Machine-learning estimates, not calculations

α-quartz SiO2 (P3221), Cu on Si's site next to Y on Si's site | estimated HSE06 | complex binding energy (> 0 is attractive) for (Cu_Si–Y_Si)′′′′ formed from Cu_Si′′′ + Y_Si′ -1.67 eV
monoclinic HfO2 (P21/c), Sn on Hf's site next to interstitial C | ML-estimated HSE06 | complex binding energy (> 0 is attractive) for (Sn_Hf–Cᵢ)•• formed from Sn_Hf× + Cᵢ•• 0.57 eV
rutile titania, complex of a sulfur atom occupying an oxygen lattice site and the titanium vacancy | ML-predicted HSE06 | complex binding energy (> 0 is attractive) for (S_O–V_Ti)′′′′ formed from S_O× + V_Ti′′′′ 0.78 eV
HZO (HfZrO₄) (Pc), complex of a nitrogen atom occupying an oxygen lattice site and a zinc atom occupying a zirconium lattice site, compositionally ordered alloy | ML-estimated HSE06 | complex binding energy (> 0 is attractive) for neutral pair from neutral constituents 3.1 eV
4H-SiC (P63mc), In on C's site next to Mg on Si's site | ML-HSE06 | complex binding energy (> 0 is attractive) for (In_C–Mg_Si)′′ formed from In_C× + Mg_Si′′ 0.68 eV
gallium(III) nitride (GaN), complex of a lithium atom occupying a gallium lattice site and a molybdenum atom occupying a gallium lattice site | ML-estimated HSE06 | complex binding energy (> 0 is attractive) for (Li_Ga–Mo_Ga)× formed from Li_Ga′′ + Mo_Ga•• 2.09 eV
aluminum nitride (AlN), complex of a hafnium atom occupying an aluminum lattice site and a phosphorus atom occupying a nitrogen lattice site | ML-predicted HSE06 | complex binding energy (> 0 is attractive) for (Hf_Al–P_N)•• formed from Hf_Al• + P_N• -0.53 eV
hexagonal lanthana, complex of an iron atom occupying a lanthanum lattice site and a nitrogen atom occupying an oxygen lattice site | surrogate HSE06 | complex binding energy (> 0 is attractive) for (Fe_La–N_O)•• formed from Fe_La× + N_O•• 1.22 eV
zinc(II) oxide (ZnO), complex of a carbon atom occupying a zinc lattice site and a lanthanum atom occupying a zinc lattice site | estimated HSE06 | complex binding energy (> 0 is attractive) for E_F = E_v + E_g/2 -0.33 eV
β-silicon nitride, complex of an indium atom occupying a silicon lattice site and a phosphorus atom occupying a silicon lattice site | ML-estimated HSE06 | complex binding energy (> 0 is attractive) for (In_Si–P_Si)• formed from In_Si× + P_Si• 0.38 eV
gallium(III) arsenide (GaAs), complex of an aluminum atom occupying a gallium lattice site and a rhenium atom occupying a gallium lattice site | surrogate HSE06 | complex binding energy (> 0 is attractive) for neutral pair from neutral constituents 0.05 eV
indium(III) phosphide (InP), complex of an interstitial copper atom and an interstitial manganese atom | ML-predicted HSE06 | complex binding energy (> 0 is attractive) for neutral pair from neutral constituents 0.28 eV
zircon-type ZrSiO₄, complex of a germanium atom occupying a zirconium lattice site and a sulfur atom occupying an oxygen lattice site | estimated HSE06 | complex binding energy (> 0 is attractive) for (Ge_Zr–S_O)•••• formed from Ge_Zr× + S_O•••• 1.56 eV
c-indium(III) oxide, complex of a sulfur atom occupying an oxygen lattice site and a titanium atom occupying an indium lattice site | surrogate HSE06 | complex binding energy (> 0 is attractive) for (S_O–Ti_In)• formed from S_O× + Ti_In• 0.05 eV
beta-gallium(III) oxide (C2/m), complex of a niobium atom occupying a gallium lattice site and a tellurium atom occupying an oxygen lattice site | ML-HSE06 | complex binding energy (> 0 is attractive) for (Nb_Ga–Te_O)× formed from Nb_Ga× + Te_O× 0.25 eV
θ-aluminum oxide, complex of a germanium atom occupying an aluminum lattice site and a niobium atom occupying an aluminum lattice site | ML-HSE06 | complex binding energy (> 0 is attractive) for (Ge_Al–Nb_Al)′ formed from Ge_Al′ + Nb_Al× 0.54 eV
bixbyite yttria, complex of a lanthanum atom occupying an yttrium lattice site and a tin atom occupying an yttrium lattice site | ML-predicted HSE06 | complex binding energy (> 0 is attractive) for (La_Y–Sn_Y)′ formed from La_Y× + Sn_Y′ 0.14 eV
magnesia (MgO), complex of an iodine atom occupying an oxygen lattice site and a zinc atom occupying a magnesium lattice site | surrogate HSE06 | complex binding energy (> 0 is attractive) for (I_O–Zn_Mg)••• formed from I_O•• + Zn_Mg• 0.4 eV
zinc(II) selenide (ZnSe), complex of a nitrogen atom occupying a selenium lattice site and a tungsten atom occupying a zinc lattice site | ML-predicted HSE06 | complex binding energy (> 0 is attractive) for (N_Se–W_Zn)× formed from N_Se′ + W_Zn• 0.89 eV
silicon (Si), complex of substitutional boron and substitutional rhenium | ML-estimated HSE06 | complex binding energy (> 0 is attractive) for (B_Si–Re_Si)•• formed from B_Si′ + Re_Si••• 1.16 eV
rutile SnO2 (P42/mnm), Cd on Sn's site next to Sr on Sn's site | ML-predicted HSE06 | complex binding energy (> 0 is attractive) for n-type limit, E_F = E_c -1.51 eV
cubic diamond (carbon), complex of substitutional tellurium and an interstitial potassium atom | ML-estimated HSE06 | complex binding energy (> 0 is attractive) for (Te_C–Kᵢ)× formed from Te_C× + Kᵢ• + e⁻ 1.11 eV
2H-WS2 (P63/mmc), Al on W's site next to Mo on W's site | ML-estimated HSE06 | complex binding energy (> 0 is attractive) for (Al_W–Mo_W)′ formed from Al_W′ + Mo_W× -0.15 eV
2H-MoS2 (P63/mmc), Ta on Mo's site next to Ta on Mo's site | surrogate HSE06 | complex binding energy (> 0 is attractive) for neutral pair from neutral constituents -0.18 eV
rutile germania, complex of a gallium atom occupying an oxygen lattice site and a sodium atom occupying a germanium lattice site | estimated HSE06 | complex binding energy (> 0 is attractive) for neutral pair from neutral constituents 6.61 eV
gallium(III) phosphide (GaP), complex of a fluorine atom occupying a phosphorus lattice site and a selenium atom occupying a phosphorus lattice site | ML-HSE06 | complex binding energy (> 0 is attractive) for n-type limit, E_F = E_c 1.22 eV
HfSiO4 (I41/amd), Al on Si's site next to B on Si's site | ML-predicted HSE06 | complex binding energy (> 0 is attractive) for (Al_Si–B_Si)′′ formed from Al_Si′ + B_Si′ -0.23 eV
h-BN (P63/mmc), Ag on B's site next to interstitial Ni | estimated HSE06 | complex binding energy (> 0 is attractive) for (Ag_B–Niᵢ)′′ formed from Ag_B′′ + Niᵢ× 1.37 eV
rhombohedral LAO, complex of a beryllium atom occupying an aluminum lattice site and a lithium atom occupying a lanthanum lattice site | estimated HSE06 | complex binding energy (> 0 is attractive) for (Be_Al–Li_La)•• formed from Be_Al• + Li_La• 0.84 eV
baddeleyite (zirconium dioxide), complex of an iron atom occupying a zirconium lattice site and a magnesium atom occupying a zirconium lattice site | ML-predicted HSE06 | complex binding energy (> 0 is attractive) for (Fe_Zr–Mg_Zr)′′′ formed from Fe_Zr′ + Mg_Zr′′ -0.24 eV
2H-tungsten diselenide, complex of a rhenium atom occupying a tungsten lattice site and an interstitial nitrogen atom | estimated HSE06 | complex binding energy (> 0 is attractive) for (Re_W–Nᵢ)•• formed from Re_W• + Nᵢ• -0.17 eV
wurtzite beryllia (P6₃mc), complex of a silicon atom occupying a beryllium lattice site and a zinc atom occupying a beryllium lattice site | estimated HSE06 | complex binding energy (> 0 is attractive) for (Si_Be–Zn_Be)′′′′ formed from Si_Be′′ + Zn_Be′′ -0.04 eV